At the ML-DFT-r2SCAN level, crystalline Mn on amorphous ZrO2 (remark: a learned potential made the glass) shows a unrelaxed work of separation of 2.95 J/m². At the ML-r2SCAN+rVV10 with HSE06 band edges level, the cubic NaBr (100)/rhombohedral CaPtF₆ (01-12) heterointerface shows a valence offset (film less substrate) of 1.61 eV.